Estimates from a network trained on simulations for materials that may not exist

compound & symmetry & functional & plasma frequency [eV] \\
\hline
monoclinic YSc7Nb8Fe24Si8 & Cm & ML-r²SCAN & 1.34 \\
trigonal Mg2NbN2 & P-3m1 & ML-r²SCAN & 4.42 \\